# Estimates from a network trained on simulations for known or invented materials (not simulated directly)

We ran ML-r²SCAN+SOC on SrIn2As2 (P2/m) and found that its r2SCAN+SOC band gap is 0.47 eV.